Estimates from a network trained on simulations for materials that may not exist

Compound & Symmetry & Theory & Result \\
\hline
La2ScVO6 & P21/c & ML-r2SCAN+U and HSE06 & electronic part of the relative permittivity (ε_el) 4.57 \\
BaMnSnPdF12 & P312 & ML-r2SCAN+U & hole mass 26.5 m_e \\